A fitted model's guesses for materials that may not exist (not simulated directly).

We ran ML-r²SCAN with HSE06 band edges on a Ni2Ga3 contact to Si (001), with Ba segregated at the interface (remark: this method failed a lab check) and found that its φBn is 0.4 eV.
We ran ML-r²SCAN with HSE06 band edges on an YH2 contact to β-Ga2O3 (100) (remark: this method failed a lab check) and found that its φBn is 0.1 eV.
When Y2Au on ZnS(110) is calculated with ML-r²SCAN with HSE06 band edges (remark: this method failed a lab check), the φBn is 0.8 eV.
When a TaB contact to GaN (000-1) is calculated with ML-r²SCAN with HSE06 band edges (remark: this method failed a lab check), the φBn is 0.2 eV.
We ran ML-r²SCAN with HSE06 band edges on a HfIr3 contact to Si (111) (remark: this method failed a lab check) and found that its φBn is 0.6 eV.
We ran ML-r²SCAN with HSE06 band edges on Pt2Si on ZnTe(110) (remark: this method failed a lab check) and found that its φBn is 1.2 eV.
When a Zr2Cu contact to β-Ga2O3 (100) is calculated with ML-r²SCAN with HSE06 band edges (remark: this method failed a lab check), the φBn is 0.1 eV.
We ran ML-r²SCAN with HSE06 band edges on a VIr contact to O-terminated diamond (001) (remark: this method failed a lab check) and found that its φBn is 3.2 eV.
When ZrCu5 on c-BN(110) is calculated with ML-r²SCAN with HSE06 band edges (remark: this method failed a lab check), the φBn is 2.9 eV.
We ran ML-r²SCAN with HSE06 band edges on an Y3Au2 contact to 4H-SiC (0001) (remark: this method failed a lab check) and found that its φBn is 1.2 eV.
When a Zr contact to diamond (001) is calculated with ML-r²SCAN with HSE06 band edges (remark: this method failed a lab check), the φBn is 3.9 eV.
We ran ML-r²SCAN with HSE06 band edges on a Co contact to Si (111), with Li segregated at the interface (remark: this method failed a lab check) and found that its φBn is 0.5 eV.
When TiGa3 on SiGe(110) is calculated with ML-r²SCAN with HSE06 band edges (remark: this method failed a lab check), the φBn is 0.6 eV.
When a BaGe6 contact to AlGaN2 (000-1) is calculated with ML-r²SCAN with HSE06 band edges (remark: this method failed a lab check), the φBn is 2.4 eV.
We ran ML-r²SCAN with HSE06 band edges on a Hf5Ge3 contact to InGaAs2 (001) (remark: this method failed a lab check) and found that its φBn is -0.1 eV.
When Y3Au2 on Ga2AsSb(110) is calculated with ML-r²SCAN with HSE06 band edges (remark: this method failed a lab check), the φBn is 0.1 eV.
When a LaPb3 contact to InAlAs2 (110) is calculated with ML-r²SCAN with HSE06 band edges (remark: this method failed a lab check), the φBn is 0.5 eV.
We ran ML-r²SCAN with HSE06 band edges on a CuSe2 contact to c-BN (001) (remark: this method failed a lab check) and found that its φBn is 3.6 eV.
When an Er3Si5 contact to AlGaN2 (10-10) is calculated with ML-r²SCAN with HSE06 band edges (remark: this method failed a lab check; 4f levels left out), the φBn is 1.6 eV.
We ran ML-r²SCAN with HSE06 band edges on an Au3Cu contact to ZnTe (110) (remark: this method failed a lab check) and found that its φBn is 1.2 eV.
When a BaSi6 contact to Si (110), with P segregated at the interface is calculated with ML-r²SCAN with HSE06 band edges (remark: this method failed a lab check), the φBn is 0.5 eV.
When NbZn3 on β-Ga2O3(100) is calculated with ML-r²SCAN with HSE06 band edges (remark: this method failed a lab check), the φBn is 0.5 eV.
When a MoSi2 contact to diamond (001) is calculated with ML-r²SCAN with HSE06 band edges (remark: this method failed a lab check), the φBn is 4.5 eV.
When a TaB2 contact to 4H-SiC (0001) is calculated with ML-r²SCAN with HSE06 band edges (remark: this method failed a lab check), the φBn is 0.3 eV.